At the ML-HSE06+SOC level, the InGaAs (43.75% In)/GaSb heterojunction on a (001) InP substrate shows a predicted second layer's gap of 0.67 eV. At the ML-DFT-r2SCAN level, WAlSi2 (#187) shows a density of 7.26 g/cm³.